Neural-network predictions for possibly hypothetical materials (not calculations)

Calculations on Bi(0001) on Ti-ended Ti2SC(0001) (211 MAX structure) with ML-r2SCAN+rVV10 (remark: this method failed a lab check) yield a work of separation W_sep of 2.0 J/m2. Calculations on TiAl(101) bonded to FeSi-structured CoSi(001) with ML-r2SCAN+rVV10 (remark: this method failed a lab check) yield a work of separation W_sep of 3.7 J/m2. Calculations on Au(001) bonded to rutile-structured MgF₂(101) with ML-r2SCAN+rVV10 (remark: this method failed a lab check) yield a work of separation W_sep of 0.5 J/m2. Calculations on Tl(0001) bonded to ilmenite-structured ZnTiO₃(10−14) with ML-r2SCAN+rVV10 (remark: this method failed a lab check) yield a work of separation W_sep of 0.5 J/m2. With ML-r2SCAN+rVV10, we obtain for W(110) bonded to V-terminated aluminium diboride-structured VB₂(0001) (remark: this method failed a lab check) a work of separation W_sep of 6.2 J/m2. With ML-r2SCAN+rVV10, we obtain for Fe(110) on MgO(110) (rock salt structure) (remark: this method failed a lab check) a work of separation W_sep of 2.3 J/m2. Calculations on Pt(111) bonded to CuAl2-structured W₂B(101) with ML-r2SCAN+rVV10 (remark: this method failed a lab check) yield a work of separation W_sep of 5.2 J/m2. Calculations on Pb(001) bonded to anti-rutile-structured Ti₂N(110) with ML-r2SCAN+rVV10 (remark: this method failed a lab check) yield a work of separation W_sep of 2.2 J/m2.